# Output of a DFT surrogate for materials that may not exist

## MgPt₃(SO₄)₆ in R3
ML-r2SCAN with spin–orbit coupling results
valence spin splitting coefficient α: 0.1066 eV Å

## NbP₄Se₁₀Cl₅ in P-1
ML-r2SCAN with spin–orbit coupling results
valence spin splitting coefficient α: 0.0000 eV Å

## K3InS3 in P21/c
ML-r2SCAN with spin–orbit coupling results
valence spin splitting coefficient α: 0.0000 eV Å

## InAgAsF9 in P21/c
ML-r2SCAN with spin–orbit coupling results
valence spin splitting coefficient α: 0.0000 eV Å

## HgIn₂F₄ in I4/mmm
ML-r2SCAN with spin–orbit coupling results
valence spin splitting coefficient α: 0.0000 eV Å

## RbKThCl₆ in P-31c
ML-r2SCAN with spin–orbit coupling results
valence spin splitting coefficient α: 0.0000 eV Å

## Cs₂Li₂CeSe₄ in C2/m
ML-r2SCAN with spin–orbit coupling results
valence spin splitting coefficient α: 0.0000 eV Å

## Tl₂H₂S in R-3m
ML-r2SCAN with spin–orbit coupling results
valence spin splitting coefficient α: 0.0000 eV Å

## NaHg(TeCN)3 in P21/m
ML-r2SCAN with spin–orbit coupling results
valence spin splitting coefficient α: 0.0000 eV Å

## FrTlCl₃ in Fm-3m
ML-r2SCAN with spin–orbit coupling results
valence spin splitting coefficient α: 0.0000 eV Å

## K₂Hf₃Te₃H₆O₂₀ in P-1
ML-r2SCAN with spin–orbit coupling results
valence spin splitting coefficient α: 0.0000 eV Å

## KCeCl₅ in C2/c
ML-r2SCAN with spin–orbit coupling results
valence spin splitting coefficient α: 0.0000 eV Å

## K₂NaTlCl₆ in P2₁/c
ML-r2SCAN with spin–orbit coupling results
valence spin splitting coefficient α: 0.0000 eV Å

## KOsBeH7 in C2221
ML-r2SCAN with spin–orbit coupling results
valence spin splitting coefficient α: 0.1498 eV Å

## FrCsGa₂Cl₈ in R-3
ML-r2SCAN with spin–orbit coupling results
valence spin splitting coefficient α: 0.0000 eV Å

## ordered Sr₂Sn₀.₁₂₅Si₀.₈₇₅O₄ in P1
ML-r2SCAN with spin–orbit coupling results
valence spin splitting coefficient α: 0.0458 eV Å

## NF₄TcO₄ in I4₁/a
ML-r2SCAN with spin–orbit coupling results
valence spin splitting coefficient α: 0.0000 eV Å

## Cs₃BaTlI₂O₈ in P-1
ML-r2SCAN with spin–orbit coupling results
valence spin splitting coefficient α: 0.0000 eV Å

## Cs₆Rb₃Te₆PdAu₂ in P-1
ML-r2SCAN with spin–orbit coupling results
valence spin splitting coefficient α: 0.0000 eV Å

## ScMoBr4 in C2/m
ML-r2SCAN with spin–orbit coupling results
valence spin splitting coefficient α: 0.0000 eV Å

## NaBa3NbO6 in R-3c
ML-r2SCAN with spin–orbit coupling results
valence spin splitting coefficient α: 0.0000 eV Å

## Fr3Ba2HBr2Cl4 in P-43m
ML-r2SCAN with spin–orbit coupling results
valence spin splitting coefficient α: 0.0325 eV Å

## ordered Rb₀.₅Na₀.₅HfTlF₆ in C2/c
ML-r2SCAN with spin–orbit coupling results
valence spin splitting coefficient α: 0.0000 eV Å

## SnBi₆Se₁₀ in R-3m
ML-r2SCAN with spin–orbit coupling results
valence spin splitting coefficient α: 0.0000 eV Å

## thoreaulite (SnTa₂O₆)
ML-r2SCAN with spin–orbit coupling results
valence spin splitting coefficient α: 0.0000 eV Å

## C18H26Li2N2O4S4 in P-1
ML-r2SCAN with spin–orbit coupling results
valence spin splitting coefficient α: 0.0000 eV Å

## K3Rb5H8 in R-3m
ML-r2SCAN with spin–orbit coupling results
valence spin splitting coefficient α: 0.0000 eV Å

## Tl2H2Se in R-3m
ML-r2SCAN with spin–orbit coupling results
valence spin splitting coefficient α: 0.0000 eV Å

## Ra₃CdGe₂O₈ in P-3m1
ML-r2SCAN with spin–orbit coupling results
valence spin splitting coefficient α: 0.0000 eV Å

## Na₂Ca(SO₄)₂ in P2₁/c
ML-r2SCAN with spin–orbit coupling results
valence spin splitting coefficient α: 0.0000 eV Å

## BaAu₂SiTe₃S in P1
ML-r2SCAN with spin–orbit coupling results
valence spin splitting coefficient α: 0.5250 eV Å

## NiP₂S₆ in C2
ML-r2SCAN with spin–orbit coupling results
valence spin splitting coefficient α: 0.1297 eV Å